{"formula": "tetragonal Mg3CdTe2Se2", "sg": "I-42d, no. 122", "case": "neutral vacancy on the tellurium sublattice, under tellurium-rich conditions", "xc": "ML-r2SCAN+rVV10", "formation enthalpy [eV]": 3.33}